Approximate values: calculated results with some random noise added.

For the Si₀.₇₅Ge₀.₂₅/Si(110) heterojunction with Be on an interfacial Ge or Si site (0.6 x 10^14 cm^-2) (remark: the alloy is an ordered stand-in), we find the approximate r2SCAN meta-GGA segregation energy from bulk Si to be -0.4 eV.
Evaluating the conduction band offset Ec(Cu₃VSe₄) − Ec(InGaP₂) for InGaP₂ (112) [P-4m2] [zincblende (110)] with a Cu₃VSe₄ (110) [P-43m] overlayer with approximate r2SCAN+rVV10 with HSE06 band edges gives about -0.16 eV.
Here the valence band offset Ev(In₂Se₃-tet) − Ev(Bi₂Te₂S) for Bi₂Te₂S/In2Se3-tet bilayer (remark: this method failed a lab check: barrier for holes) is given by approximate r2SCAN+rVV10 with HSE06 band edges as 0.9 eV.
Modelling the Si₁₋ₓGeₓ (x = 0.375)/Ge heterojunction, pseudomorphic on Si₀.₂₅Ge₀.₇₅(001) with approximate HSE06 + spin-orbit coupling, one finds that the conduction band offset Ec(Ge) − Ec(Si₀.₆₂₅Ge₀.₃₇₅) is 0.36 eV.
With approximate r2SCAN meta-GGA, the conduction band offset Ec(Ge) − Ec(Si₀.₂₅Ge₀.₇₅) for the interface of Ge on Si0.25Ge0.75(001) (remark: the alloy is an ordered stand-in) is about 0.11 eV.
For Ge on (001)-oriented Si₀.₂₅Ge₀.₇₅ with Ga occupying Ge or Si lattice sites at the interface (0.79 x 10^14 cm^-2) (remark: the alloy is an ordered stand-in), the interfacial segregation energy relative to bulk Si₀.₂₅Ge₀.₇₅ expected from approximate r2SCAN meta-GGA is about -0.14 eV.
Next is As on B's site next to Si on B's site in cubic BAs (F-43m), where approximate HSE06 hybrid DFT puts the Eb for neutral pair from neutral constituents (positive means attraction) at about 0.64 eV.
What does approximate r2SCAN with HSE06 band edges give for the Schottky barrier height for electrons of AlN (0001) with a CoIn₂ overlayer (remark: this method failed its lab check)? 2.09 eV.
According to approximate HSE06 + spin-orbit coupling, the valence band offset Ev(In₀.₃₁₂₅Ga₀.₆₈₇₅As₀.₆₈₇₅Sb₀.₃₁₂₅) − Ev(AlAs₀.₁₈₇₅Sb₀.₈₁₂₅) for In0.3125Ga0.6875As0.6875Sb0.3125/AlAs0.1875Sb0.8125 on InP(001) equals -0.22 eV.
The approximate r2SCAN+rVV10 with HSE06 band edges result for the conduction band offset Ec(MoTeS) − Ec(PtS₂) of MoTeS/PtS₂ bilayer is -0.4 eV.
Going by approximate r2SCAN (Ansatz, relaxing), the segregation energy per point defect for a Σ9(114) grain boundary in Cu with C at interstitial site 1 should be -0.02 eV.
We report the approximate HSE06 hybrid DFT Eb for Fermi energy at the conduction band edge (positive means attraction) for Ga on Zr's site next to Ga on Zr's site in monoclinic ZrO2 (P21/c) as -0.1 eV.
Based on approximate r2SCAN (VASP, relaxed), the E_seg relative to the bulk for the Ga_Ge substitutional defect with 3 Ti, 2 Ge and 1 Si nearest neighbors at site 4 in plane 1 of Si₀.₅Ge₀.₅/a-Ti₀.₅₀(Si,Ge)0.50 interface sample 9 is estimated at -0.56 eV.
The approximate HSE06 + spin-orbit coupling functional places the E_seg relative to the bulk for the C_Si defect at film site 11 of Si/a-Ti₀.₅₀Si₀.₅₀ interface sample 7 (coordination environment: 7 Ti, 2 Si) at about -0.25 eV.
Approximate HSE06 hybrid DFT | N_C–F_C in 4H-silicon carbide (P6₃mc, No. 186) | Eb for neutral pair from neutral constituents (positive means attraction) | 1.1 eV
